{"formula": "Ag1 Al1 O2", "sg": "#166", "case": "point defect Si_{Al}", "xc": "ML-HSE06", "remark": "further charges may be stable", "(1+/0) level relative to the valence band maximum [eV]": 2.72}
{"formula": "gittinsite (CaZrSi2O7)", "case": "point defect F_{O}", "xc": "ML-DD-RSH-CAM", "remark": "further charges may be stable", "(1+/0) level relative to the valence band maximum [eV]": 6.76}
{"formula": "Ge1 O3 Sn1", "sg": "#11", "case": "point defect In_{Sn}", "xc": "ML-r2SCAN+rVV10 with HSE06 band edges", "remark": "further charges may be stable", "(1+/0) level relative to the valence band maximum [eV]": 1.15}
{"formula": "inverse spinel MgAl2O4", "sg": "#91", "case": "point defect Si_{Al}", "xc": "ML-DD-RSH-CAM", "remark": "further charges may be stable", "(1+/0) level relative to the valence band maximum [eV]": 8.37}
{"formula": "S5 Se1 Sr6", "sg": "#12", "case": "point defect Li_{Sr}", "xc": "ML-HSE06", "remark": "further charges may be stable", "(1+/0) level relative to the valence band maximum [eV]": 0.21}
{"formula": "Be1 Se4 Zn3", "sg": "#215", "case": "point defect Se_{Zn}", "xc": "ML-r2SCAN with HSE06 band edges", "remark": "further charges may be stable", "(1+/0) level relative to the valence band maximum [eV]": 0.67}
{"formula": "O8 V2 W1", "sg": "#8", "case": "point defect H_{i}", "xc": "ML-DD-RSH-CAM", "remark": "further charges may be stable", "(1+/0) level relative to the valence band maximum [eV]": 2.44}
{"formula": "Na2 Pt1 Se2", "sg": "#36", "case": "point defect N_{Se}", "xc": "ML-HSE06", "remark": "further charges may be stable", "(1+/0) level relative to the valence band maximum [eV]": 0.11}
{"formula": "Mg3TeSe2", "sg": "Cc", "case": "F on Te's site", "xc": "ML-r2SCAN+rVV10 with HSE06 band edges", "remark": "further charges may be stable", "(1+/0) level relative to the valence band maximum [eV]": 2.53}
{"formula": "RbLiHfF6", "sg": "P-31c", "case": "Li on F's site", "xc": "ML-r2SCAN with HSE06 band edges", "remark": "further charges may be stable", "(1+/0) level relative to the valence band maximum [eV]": 7.30}
{"formula": "N4 Rb2 Re1 Y1", "sg": "#7", "case": "point defect V_{N}", "xc": "ML-HSE06", "remark": "further charges may be stable", "(1+/0) level relative to the valence band maximum [eV]": 2.53}
{"formula": "K2 O8 Rb1 V2 Y1", "sg": "#164", "case": "point defect Vac_{O}", "xc": "ML-HSE06", "remark": "further charges may be stable", "(1+/0) level relative to the valence band maximum [eV]": 4.11}